Estimates from a network trained on simulations for known or invented materials (not first-principles results).

Compound	Space group	System	Functional	Remark	Transition level above valence band (0/-1) [eV]
Y3LiO6	#2	V_{Li} defect	ML-r²SCAN with HSE06 band edges	further charges may be stable	1.25
P (phosphorus)	#2	C_{P} defect	ML-DD-RSH-CAM	further charges may be stable	1.12
Nb3SBr7	#156	H_{i} defect	ML-HSE06	further charges may be stable	1.35
YCuSe2	C2/m	N on Se's site	ML-r²SCAN with HSE06 band edges	further charges may be stable	0.03
Ag2SnSe2S	#36	Ga_{Sn} defect	ML-r²SCAN+rVV10 with HSE06 band edges	further charges may be stable	0.08
CdInSbTe	R3m	N on Te's site	ML-HSE06	further charges may be stable	0.02
Si (silicon)	#194	In_{Si} defect	ML-HSE06	further charges may be stable	0.04
Ba3Sr3Sb2N2	P63/mmc	B on N's site	ML-r²SCAN+rVV10 with HSE06 band edges	further charges may be stable	0.91
GaSe (gallium selenide)	#64	N_{Se} defect	ML-r²SCAN+rVV10 with HSE06 band edges	further charges may be stable	0.31
ZnMo2O7	#4	Nb_{Mo} defect	ML-DD-RSH-CAM	further charges may be stable	3.57
CsY(SeO4)2	#147	V_{Y} defect	ML-HSE06	further charges may be stable	1.92
Sc2Be2C2S	#166	C_{S} defect	ML-r²SCAN with HSE06 band edges	further charges may be stable	0.05
Y3CuGeSe7	#173	Al_{Ge} defect	ML-r²SCAN+rVV10 with HSE06 band edges	further charges may be stable	0.11
SiC	P63mc	B on Si's site	ML-DD-RSH-CAM	further charges may be stable	0.57
Ba4As2O	#139	N_{O} defect	ML-r²SCAN+rVV10 with HSE06 band edges	further charges may be stable	0.40
GeTe (germanium telluride)	#160	N_{Te} defect	ML-r²SCAN+rVV10 with HSE06 band edges	further charges may be stable	0.00
BPO4 (boron phosphate)	#152	B_{i} defect	ML-HSE06	further charges may be stable	5.69
AgCu2PS4	#31	N_{S} defect	ML-HSE06	further charges may be stable	0.33
CaSc2S4	#62	Co_{Sc} defect	ML-HSE06	further charges may be stable	0.54
MnP4 (manganese tetraphosphide)	#9	Co_{P} defect	ML-r²SCAN with HSE06 band edges	further charges may be stable	0.91
Sr2InTaO6	#12	Li_{Sr} defect	ML-DD-RSH-CAM	further charges may be stable	1.84
MgHgTe2	#115	Ag_{Hg} defect	ML-r²SCAN+rVV10 with HSE06 band edges	further charges may be stable	0.17
TlPF6	R-3	Mg on Tl's site	ML-r²SCAN with HSE06 band edges	further charges may be stable	5.71
Au3ScO6	P-1	F on O's site	ML-HSE06	further charges may be stable	2.24